Machine-learning estimates, not calculations

[surrogate DFT-HSE06] 4H-carborundum (P6₃mc, hexagonal), magnesium-on-silicon substitution complexed with a nitrogen-on-silicon substitution: binding energy (positive if they attract) (Mg_Si(-2) + N_Si(0) → Mg_Si–N_Si(-2)) = 0.66 eV
[estimated DFT-HSE06] wurtzite gallium(III) nitride (P6₃mc, hexagonal), fluorine interstitial defect complexed with an iron interstitial defect: binding energy (positive if they attract) (between neutral defects) = 2.96 eV
[ML-estimated DFT-HSE06] α-aluminium oxide (R-3c, rhombohedral), lithium-on-aluminum substitution complexed with a zinc-on-aluminum substitution: binding energy (positive if they attract) (Li_Al(+1) + Zn_Al(+1) → Li_Al–Zn_Al(+2)) = 0.11 eV
[ML-predicted DFT-HSE06] diamond cubic elemental silicon, fluorine substitutional complexed with a nitrogen interstitial defect: binding energy (positive if they attract) (F_Si(+1) + N_i(0) → F_Si–N_i(+1)) = 2.89 eV
[ML-DFT-HSE06] alpha-germanium, boron substitutional complexed with a carbon interstitial defect: binding energy (positive if they attract) (B_Ge(-1) + C_i(0) → B_Ge–C_i(-1)) = 0.95 eV
[estimated DFT-HSE06] m-hafnium dioxide, boron-on-hafnium substitution complexed with a fluorine interstitial defect: binding energy (positive if they attract) (Fermi level at mid-gap) = 0.47 eV
[surrogate DFT-HSE06] 2H-tungsten disulphide, titanium-on-tungsten substitution complexed with a sulfur monovacancy: binding energy (positive if they attract) (between neutral defects) = 0.36 eV
[estimated DFT-HSE06] hafnium zirconate (HfZrO₄) (Pc, monoclinic), barium-on-zirconium substitution complexed with a magnesium-on-hafnium substitution, ordered alloy: binding energy (positive if they attract) (Fermi level at mid-gap) = -0.31 eV